A machine-learned model estimated all of the following values to approximate the stated functional; they are not calculations or measurements. Some random noise has been added.

Note that the ML-DFT-HSE06 binding energy (neutral defects, energy released on pairing) for a palladium–rhenium defect pair (Pd_i–Re_Ge) in zinc blende SiGe (F-43m, cubic, ordered mixed crystal) is 1.7 eV.
For C on the Ge site neighboring interstitial Fe (C_Ge–Fe_i) in zinc-blende SiGe (ordered alloy phase), the binding energy (positive if they attract) (between neutral defects) expected from ML-DFT-HSE06 is 1.0 eV.
ML-DFT-HSE06 | the dopant-decorated vacancy AsV in diamond cubic silicon after capturing the Li interstitial | interstitial binding energy (relative to the existing neutral cluster and a distant neutral interstitial, positive if bound) | 2.0 eV
Here the E_bind for neutral pair from neutral constituents (positive if bound) for a gold interstitial next to arsenic-site oxygen in zinc-blende AlAs (F-43m) is given by ML-DFT-HSE06 as 1.6 eV.
If you need the E_b (positive means attraction) for neutral pair from neutral constituents for the (C(i) + F(i)) complex in indium(III) phosphide, ML-DFT-HSE06 gives 1.2 eV.
The ML-r2SCAN+rVV10 functional places the interfacial work of separation for the Al(111)/Ti-terminated Ti5Si3(0001) stack with H at 2.1 atoms per nm² between the layers (remark: this method has passed no lab check, and failed one on pairs that react) at 2.4 J/m².
Applied to Ti-terminated TiB2(0001) covered first with H at a dose of 7.4e14 cm^-2 and then with La(111) (remark: not checked against measurements), ML-DFT-r2SCAN gives the relaxed work of separation (cost per unit area of detaching the film, with the impurity on the more favourable face) as about 1.86 J/m².
The entry for an interface between TiGe2 and Ge(111) containing the H_i defect (remark: an idealized interface) records the ML-DFT-r2SCAN bulk-to-interface segregation energy as -1.0 eV.
ML-DFT-r2SCAN best-site segregation energy (interface minus semiconductor interior) for the ScNiSi/Si(100) heterointerface hosting substitutional Sn (remark: an idealized interface): -0.2 eV.
The interfacial work of separation obtained with ML-r2SCAN+rVV10 for the Pb(111)/La2SiO5(100) stack with Mn at an areal density of 2.9 nm^-2 between the layers (remark: this method failed a lab check: a work of adhesion's change between two substrates) is about 0.6 J/m².
With exchange and correlation described by ML-DFT-HSE06, the neutral complex binding energy for 1L-MoSe2 containing an added Ta atom on top of the layer and Sb at a site normally held by Se as nearest neighbours is -0.1 eV.
